ML-r²SCAN with HSE06 band edges predicts that the point defect Si_i in Li2MgSi (P-43m) (growth conditions most conducive to defect formation) (remark: further charges may be stable) has a formation energy with the Fermi level at midgap of 2.99 eV.

ML-r²SCAN with HSE06 band edges predicts that Pm on Ga's site in GaAlAs2 (P-4m2) (in the growth that favours it most) (remark: further charges may be stable) has a formation energy with the Fermi level at midgap of 2.47 eV.

ML-r²SCAN+rVV10 with HSE06 band edges predicts that Fe on W's site in WMoS4 (P-3m1) (in the growth that favours it most) (remark: further charges may be stable) has a formation energy with the Fermi level at midgap of 2.21 eV.

ML-r²SCAN+rVV10 with HSE06 band edges gives Hf vacancy in Hf3ThS8 (R-3m) (in the growth that favours it most) (remark: further charges may be stable) a formation energy with the Fermi level at midgap of 3.24 eV.

ML-r²SCAN with HSE06 band edges gives the point defect H_i in cubic magnesium silicide (growth conditions most conducive to defect formation) (remark: further charges may be stable) a formation energy with the Fermi level at midgap of 1.41 eV.

an ML model of the study of a defect (r²SCAN, against HSE06's band edges) gives Mn on V's site in AgHfVO5 (C2/c) (remark: further charges may be stable) a formation energy of the defect with the Fermi level at mid-gap, under growth conditions that favour it of 1.39 eV.

ML-r²SCAN with HSE06 band edges gives the point defect Ag_Li in LiCuO (I4/mmm) (growth conditions most conducive to defect formation) (remark: further charges may be stable) a formation energy with the Fermi level at midgap of 0.74 eV.

ML-r²SCAN with HSE06 band edges gives interstitial Ge in GeC (F-43m) (in the growth that favours it most) (remark: further charges may be stable) a formation energy with the Fermi level at midgap of 7.76 eV.